Surrogate-model predictions

At the estimated DFT (r2SCAN) level, In(i) migration in bulk 2H-WSe2 (q=+1) shows a migration barrier of 1.57 eV.

At the ML-estimated hybrid DFT (HSE06) level, the Al(Si)–H(i) pair in quartz (SiO2) in P3221 (remark: shallow levels aren't counted) shows a trap level Et − Ev (+/0) of 0.15 eV.

According to surrogate DFT (r2SCAN), Sc(i) migration in anatase TiO2 (q=+3) has a migration barrier of 1.17 eV.

According to estimated hybrid DFT (HSE06), the Fe(Si)–Sc(Ge) pair in zincblende SiGe (ordered alloy) has a binding energy of the complex (energy released on pairing) for neutral defects of 0.8 eV.

At the surrogate hybrid DFT (HSE06) level, the O(Si)–Fe(i) pair in 4H-SiC (remark: shallow levels aren't counted) shows a trap level Et − Ev (−/2−) of 3.13 eV.

According to ML-predicted hybrid DFT (HSE06), the Ca(Hf)–Se(O) pair in monoclinic HfO2 in P21/c has a binding energy of the complex (energy released on pairing) for n-type limit, EF = Ec of 0.32 eV.

According to ML-predicted hybrid DFT (HSE06), As on O's site next to Sc on Al's site in α-Al2O3 in R-3c (remark: shallow levels aren't counted) has a trap level Et − Ev (3+/2+) of 1.6 eV.

At the surrogate hybrid DFT (HSE06) level, the Ag(Si)–O(i) pair in diamond cubic Si in Fd-3m shows a binding energy of the complex (energy released on pairing) for EF = Ev + Eg/2 of 0.5 eV.